Surrogate-model predictions

Pa(110) on a NbAs2(20-1) substrate; estimated r2SCAN+rVV10; ideal work of separation: 3.3 J/m2
YbHg(110) on a Fe(100) substrate; estimated r2SCAN+rVV10; ideal work of separation: 2.2 J/m2
LaH2(111) on a Pr2O2Te(101) substrate; estimated r2SCAN+rVV10 (remark: this method failed a lab check: work of separation); ideal work of separation: 0.7 J/m2
Cr(110) on IrO2(110) (rutile structure); estimated r2SCAN+rVV10 (remark: this method has passed no lab check, and failed one on pairs that react); ideal work of separation: 4.3 J/m2
Al(110) on a Mg2Sn(111) substrate; estimated r2SCAN+rVV10 (remark: this method failed a lab check: work of separation); ideal work of separation: 1.1 J/m2
PaAs2(001) on a NiGe(001) substrate; estimated r2SCAN+rVV10; ideal work of separation: 1.4 J/m2
Cu(111) on a SrAgP(10-14) substrate; estimated r2SCAN+rVV10 (remark: this method failed a lab check: work of separation); ideal work of separation: 1.6 J/m2
Zr2Si(211) on a Zn(10-10) substrate; estimated r2SCAN+rVV10; ideal work of separation: 2.6 J/m2
monoclinic MoO2(10-1) on an AgScSe2(10-12) substrate; estimated r2SCAN+rVV10 (remark: this method failed a lab check: work of separation); ideal work of separation: 1 J/m2
Ag2F(01-11) on a Ti3AlN(110) substrate; estimated r2SCAN+rVV10; ideal work of separation: 3.8 J/m2
ScAl3(100) on a V3Si(100) substrate; estimated r2SCAN+rVV10; ideal work of separation: 3.7 J/m2
Cmce CoGe2(110) on C2/m Ga2O3(100); estimated r2SCAN+rVV10 (remark: this method failed a lab check: work of separation); ideal work of separation: 0.9 J/m2